Estimates, from a fitted model

Columns: ML-estimated volume resistivity [μΩ·cm]; ML-estimated shear modulus G [GPa]; ML-estimated room-temperature thermal conductivity [W/(m K)]; ML-estimated bulk modulus [GPa]
CrFe$_{2}$B$_{2}$C: 80 150 19.1 250
FeBi: 150 32.8 7.4 58
NdCrB$_{4}$: 100 172 11.4 200
GeCo$_{4}$As$_{2}$: 150 64 3.64 150
VMg: 33 41.0 30.7 74
Tb$_{3}$Yb$_{2}$: 65 13.1 3.17 23
Fe$_{3}$Sb (No. 223): 80 47.5 11.6 110
Al0.9Ge0.1: 9 31.2 83 76
Y$_{0.75}$Ho$_{0.25}$Fe$_{2}$ (No. 227): 90 46.1 11.0 100
P6/mmm SiRh2Al9: 45 65 19.0 120
Ca$_{0.43}$Eu$_{0.57}$Co$_{1.93}$As$_{2}$ (No. 139): 100 46.2 9.9 58
LuMn3Si2: 190 82 6.4 130
PtZrInC: 56 65 17.7 160
AsPd: 44 33.9 19.2 120
Ti$_{4}$NLi$_{3}$: 71 41.3 15.2 76
V$_{2}$Pt$_{3}$: 41 127 21.9 240
HfMgTaC: 32 94 29.3 140
Fm-3m Sr2OsSe6: 220 15.9 1.08 48
Ba$_{3}$LiFe$_{2}$Ni$_{2}$P$_{5}$: 120 40.3 3.36 64
BaCo$_{2}$Ge$_{9}$: 80 46.3 10.4 80
BaRu$_{2}$Al$_{9}$ (No. 191): 90 49.6 11.2 80
NaMoO$_{3}$: 23 69 27.4 140
Cd$_{0.6}$In$_{0.4}$: 12 9.8 64 47
Ca$_{0.05}$Eu$_{0.95}$: 110 8.2 1.16 12